Machine-learning estimates, not calculations

At the surrogate r²SCAN+rVV10 level, Nb3Pt(110) deposited on Sr3SiO(100) (remark: this method failed a lab check: work of separation) shows a work per unit area to separate the interface into two free surfaces of 2.6 J/m2.

According to surrogate r²SCAN+rVV10, KF(100) deposited on KNbO3(100) has a work per unit area to separate the interface into two free surfaces of 0.3 J/m2.